According to ML-r2SCAN+rVV10, bilayer GeBr2 (remark: this method failed a lab check) has a work of separation of 0.206 J/m².
At the ML-hybrid DFT (HSE06) level, O-site N (NO) in sodium orthoplumbate (space group P-1) (remark: further charges may be stable) shows a transition level above valence band (+1/0) of 1.57 eV.
At the ML-DFT-PBEsol level, the (101) surface of ScRh₃Be₂ (space group Imma) shows a work function of 4.46 eV.
According to ML-r2SCAN with HSE06's shift, S₀.₄₄Te₀.₃₁Ta₀.₂₅ glass (remark: a learned potential made the glass; this method failed a lab check) has an estimated Tauc gap of 1.38 eV.
At the ML-r2SCAN+rVV10 level, Zn(0001) on Ti-ended PbTiO3(100) (tetragonal perovskite structure) (remark: this method failed a lab check) shows a work of separation of 0.71 J/m².
At the ML-DFT (r2SCAN) level, Zr₂RuPdBi₂ (space group I-42d) shows an electronic permittivity of 19.6.
At the ML-DFT (r2SCAN) level, Y₄O₄(BO₃)Cl (space group P2₁/c) shows a hole mass of 6.5 m_e.
At the ML-hybrid DFT (HSE06) level, Na3Sc2AsS3O3 (space group P-1) shows an electronic permittivity of 4.46.
According to ML-r2SCAN with HSE06 band edges, the interface between Co₃B and Ge(100) (remark: this method failed a lab check) has an electron barrier of 0.57 eV.
At the ML-DFT (r2SCAN) level, Sc₇Ti₂ZnAg₄Ir₄ (space group P4/mmm) shows a bulk modulus of 122 GPa.
According to ML-DFT (r2SCAN), Nd2Ni2In (space group I41/amd) has a shear modulus of 30.6 GPa.
According to ML-DFT (r2SCAN), Sn₀.₄₈Zn₀.₂₈W₀.₂₄O₁.₉₆ glass (remark: a learned potential made the glass) has a static dielectric constant of 14.3.